Properties predicted by machine learning for materials that may not exist (not calculations):

| Formula | Space group | System | Method | Remark | Result |
|---|---|---|---|---|---|
| ScCu2Ga on CdS(0001) | - | - | ML-r2SCAN meta-GGA | - | interface energy per unit area -1.4 J/m² |
| VCoSi contact on Ga$_2$AsSb(001) | - | - | ML-r2SCAN with HSE06 band edges | this method failed a lab check | barrier height Φ$_{Bn}$ 0.2 eV |
| PdSb contact on InGaP$_2$(001) | - | - | ML-r2SCAN with HSE06 band edges | this method failed a lab check | barrier height Φ$_{Bn}$ 1.0 eV |
| Fm-3m GeTe(110) on P-3m1 Tm2O2S(0001) | - | - | ML-r2SCAN+rVV10 with HSE06 band edges | 4f levels left out | band offset VBM(GeTe) − VBM(Tm$_2$O$_2$S) 2.0 eV |
| Be$_2$Sn$_2$As$_3$P | C2, monoclinic | Sn/Be site exchange, charge: 0 | ML-r2SCAN+rVV10 | - | energy cost of swapping two nearby atoms 1.2 eV |
| TiIr$_3$Bi | Pm$\bar{3}$m, cubic | - | ML-r2SCAN meta-GGA | - | predicted band gap 0.0 eV |
| Ba3Fe2IrO9 | P63mc | - | ML-HSE06 hybrid DFT | - | predicted band gap 1.7 eV |
| K$_{0.5}$Na$_{0.5}$Ta$_{0.75}$Sb$_{0.25}$O$_3$/AgNbO$_3$, (001) orientation, at the in-plane lattice constant of LSAT | - | - | an ML model of a dielectric-dependent hybrid + spin-orbit coupling | this method failed a lab check | band offset CBM(AgNbO$_3$) − CBM(K$_{0.5}$Na$_{0.5}$Ta$_{0.75}$Sb$_{0.25}$O$_3$) -1.1 eV |
| Rb$_2$Se(111) [Fm$\bar{3}$m] on ZnS(110) [F$\bar{4}$3m] | - | - | ML-r2SCAN+rVV10 | this method failed a lab check | work of separation per unit area 0.2 J/m² |
| Na$_2$AlRe(CN)$_6$ | Fm$\bar{3}$m, cubic | - | ML-r2SCAN+rVV10 | - | shear elastic modulus 23 GPa |
| ZnTe/MgS$_{0.625}$Te$_{0.375}$, (001) orientation, at the in-plane lattice constant of Zn$_{0.625}$Cd$_{0.375}$Se | - | - | ML-HSE06 + spin-orbit coupling | this method failed a lab check | band offset CBM(MgS$_{0.625}$Te$_{0.375}$) − CBM(ZnTe) -0.3 eV |
| Y$_2$NiGeBIr$_4$Pt | P2$_1$/m, monoclinic | Y/Ir site exchange, charge: 0 | ML-r2SCAN meta-GGA | - | energy cost of swapping two nearby atoms 3.7 eV |
| GaP$_{0.4375}$Sb$_{0.5625}$/AlAs$_{0.25}$Sb$_{0.75}$, (001) orientation, at the in-plane lattice constant of InSb | - | - | ML-HSE06 + spin-orbit coupling | this method failed a lab check | band offset CBM(AlAs$_{0.25}$Sb$_{0.75}$) − CBM(GaP$_{0.4375}$Sb$_{0.5625}$) 0.7 eV |
| Pb(001)/Sr$_2$TiO$_4$(001) | - | - | ML-r2SCAN+rVV10 | this method failed a lab check | interface separation energy 0.5 J/m² |
| amorphous Zn59Ti21Zr20 oxide | - | - | ML-r2SCAN with HSE06's shift | a learned potential made the glass; this method failed a lab check | predicted Tauc optical gap 4.1 eV |
| PUO4 | Pbcn | (001) surface | ML-RPBE | - | E$_{ad}$ of H using RPBE 0.4 eV |
| ScSiS$_3$ | R$\bar{3}$, rhombohedral | - | ML-G0W0 with spin-orbit coupling | - | predicted band gap 2.6 eV |
| Mo$_3$Ga contact on AlN(0001) | - | - | ML-r2SCAN with HSE06 band edges | this method failed a lab check | barrier height Φ$_{Bn}$ 2.4 eV |
| 59.8SiO$_2$-22Al$_2$O$_3$-18.3ZnO glass (mol%) | - | - | ML-r2SCAN+rVV10 | a learned potential made the glass | elastic modulus (E) 85 GPa |
| (010)-oriented ordered Sr$_{3.25}$Ca$_{9.75}$Ir$_2$ surface | P$\bar{1}$, triclinic | - | ML-r2SCAN meta-GGA | - | surface energy per unit area 0.5 J/m² |
| MgAlF$_5$ | C222$_1$, orthorhombic | $\mathrm{F_{i}}$ | ML-r2SCAN with HSE06 band edges | further charges may be stable | (+1/0) level relative to the valence band maximum 1.4 eV |
| amorphous Ge18Sb5Se77 | - | - | an ML model of a learned potential | - | volumetric mass density 4.1 g/cm³ |
| (100)-oriented BaSi$_2$S$_5$ surface | Fd$\bar{3}$m, cubic | - | ML-r2SCAN+rVV10 | - | surface energy per unit area 0.4 J/m² |
| As$_{27}$Sb$_{17}$Se$_{43}$Te$_{13}$ glass | - | - | ML-HSE06 hybrid DFT | a learned potential made the glass | predicted energy gap excluding band tails 1.8 eV |
| Mg$_4$SiGe$_3$O$_{12}$ | P$\bar{1}$, triclinic | $\mathrm{N_{Ge}}$ | ML-HSE06 hybrid DFT | further charges may be stable | (+1/0) level relative to the valence band maximum 1.9 eV |
| InC$_2$ | Immm, orthorhombic | In/C site exchange, charge: 0 | ML-r2SCAN meta-GGA | - | energy cost of swapping two nearby atoms 4.8 eV |
| Ti$_3$AlN(110) [Pm$\bar{3}$m]/Gd$_2$Sn$_2$O$_7$(110) [Fd$\bar{3}$m] Schottky contact | - | - | ML-r2SCAN+rVV10 with HSE06 band edges | this method failed a lab check; 4f levels left out | barrier height Φ$_{Bn}$ 0.9 eV |
| La$_3$Sn$_7$ contact on O-terminated diamond(001) | - | - | ML-r2SCAN meta-GGA | - | interface energy per unit area -3.6 J/m² |
| Zn4MnS5 | Cm | (010) surface, from the bulk band edges | ML-r2SCAN meta-GGA | - | ionization energy 6.1 eV |
| Sc$_{10}$Bi$_8$O$_{27}$ | P1, triclinic | - | ML-r2SCAN meta-GGA | - | static relative permittivity 34 |
| (11$\bar{2}$8)-oriented BaIn$_2$Ge$_6$As$_2$ surface | P6$_3$/mmc, hexagonal | - | ML-r2SCAN meta-GGA | - | work function Φ 4.1 eV |
| Sn$_4$NbGe | P4/mmm, tetragonal | - | ML-r2SCAN meta-GGA | - | predicted band gap 0.0 eV |